Surrogate-model predictions

compound  theory  work of separation W_sep [J/m²]
Sb(01-15) (R-3m)/BaNb4O6(001) (P4/mmm)  ML-r²SCAN+rVV10  0.73